Machine-learning estimates for known or invented materials (not simulated directly):

1. YAu$_{2}$Zn$_{5}$ (Immm, no. 71): ML-r2SCAN negative of the ratio of the real to the imaginary part of the permittivity at 633 nm 0.7